Estimates for ideal, clean interfaces

## I4/mmm MoSi2(110) on Pm-3m ThRh3(111)
ML-estimated r²SCAN+rVV10 results
W_sep: 3.9 J/m2